compound, method, result
tetragonal ZnGeP2 (110) with a cubic CeO2 (110) overlayer, ML-r2SCAN+rVV10 with HSE06 band edges, valence-band edge of CeO2 above that of ZnGeP2 -2.51 eV
Fd-3m C(111) on Pnma Ca2Si(011), ML-r2SCAN+rVV10 with HSE06 band edges, valence-band edge of C above that of Ca2Si -1.12 eV